AlSi₂As (I-42d, tetragonal), (110)-oriented surface, from the bulk band edges by ML-HSE06 → E_vac − E_CBM 4.10 eV
ScMg2Ni (Cmcm) by ML-r2SCAN → elastic modulus c66 37.6 GPa